ML estimates.

compound & functional & remark & electron injection barrier [eV] \\
\hline
Zn (10$\bar{1}$0)/1L-Bi$_{2}$Te$_{3}$ junction & ML-r²SCAN+rVV10 with HSE06 band edges & this method failed a lab check & -0.6 \\
Os (10$\bar{1}$0)/1L-arsenene junction & ML-r²SCAN+rVV10 with HSE06 band edges & this method failed a lab check & 1.0 \\
monolayer ZrS3 on Au(110) & ML-r²SCAN+rVV10 with HSE06 band edges & this method failed a lab check & 0.1 \\
Fe (100)/1L-phosphorene junction & ML-r²SCAN+rVV10 with HSE06 band edges & this method failed a lab check & 0.7 \\
Fe (110)/1L-Bi$_{2}$Te$_{3}$ junction & ML-r²SCAN+rVV10 with HSE06 band edges & this method failed a lab check & -0.7 \\
monolayer SnSe on Ag(110) & ML-r²SCAN+rVV10 with HSE06 band edges & this method failed a lab check & 0.6 \\
Al (100)/1L-PtSe$_{2}$ junction & ML-r²SCAN+rVV10 with HSE06 band edges & this method failed a lab check & 0.9 \\
Ru (10$\bar{1}$0)/1L-WSe$_{2}$ junction & ML-r²SCAN+rVV10 with HSE06 band edges & this method failed a lab check & 0.9 \\
monolayer WSe2 on Cu(111) & ML-r²SCAN+rVV10 with HSE06 band edges & this method failed a lab check & 0.6 \\
Al (111)/1L-BiOCl junction & ML-r²SCAN+rVV10 with HSE06 band edges & this method failed a lab check & -0.3 \\
Au (110)/1L-WSSe (Se side down) junction & ML-r²SCAN+rVV10 with HSE06 band edges & this method failed a lab check & 0.9 \\
Nb$_{2}$CS$_{2}$/1L-WS$_{2}$ junction & ML-r²SCAN+rVV10 with HSE06 band edges & this method failed a lab check & 1.8 \\
monolayer α-In2Se3 (tetrahedral In down) on Os(0001) & ML-r²SCAN+rVV10 with HSE06 band edges & this method failed a lab check & 0.1 \\
Ni (111)/1L-MoSi$_{2}$N$_{4}$ junction & ML-r²SCAN+rVV10 with HSE06 band edges & this method failed a lab check & 0.2 \\
Au (111)/1L-HfSe$_{2}$ junction & ML-r²SCAN+rVV10 with HSE06 band edges & this method failed a lab check & 0.2 \\
Mo (100)/1L-MoTe$_{2}$ junction & ML-r²SCAN+rVV10 with HSE06 band edges & this method failed a lab check & 0.7 \\